Formula	Space group	Case	Theory	Result
zinc chromium telluride Zn₂CrTe₃	No. 194	-	ML-r2SCAN	cohesive energy with SOC 2.48 eV/atom
IrRbH₂Cl₈	No. 2	-	ML-r²SCAN+rVV10	saturation magnetization 0.025 T
Sb	No. 166	neutral single vacancy, at the Sb-rich extreme	ML-r²SCAN+rVV10	formation energy of the unrelaxed defect 1.56 eV
yttrium aluminum zirconium oxide YAlZrO₅	No. 55	-	ML-r²SCAN + spin-orbit coupling	spin-orbit-induced spin splitting in the valence band 0.00 meV